interface between Cu (001) and LiF (110) | ML-r2SCAN+rVV10 (remark: this method failed a lab check) | work of separation: 0.55 J/m²
NiAl(110) on ZnAl2O4(001) (spinel structure) | ML-r2SCAN+rVV10 (remark: this method failed a lab check) | work of separation: 0.91 J/m²